Estimates, from a fitted model

# ML-estimated band gap energy [electron-volts]; ML-estimated atomic volume [Å³]; ML-estimated highest optical phonon frequency [THz]
Eu0.75Sm0.25O1.4H0.2 | 2.5 14.39 26.7
LaScS2.55Te0.45 | 1.7 24.1 10.5
orthorhombic K1.6Sr0.998La0.001PO3.401 [Pnma] | 6.1 16.48 28.3
Cd0.99Al0.01Sb0.01O0.99 | 2.6 13.15 10.6
cubic Li2Co0.2Ni0.8Sn3S8 [Fd-3m] | 1.3 20.1 11.3
CaGaP3 | 1.5 20.6 12.8
La2TeW2O6 | 0.9 15.58 21.5
Br6Sn4Te | 2.3 31.5 4.90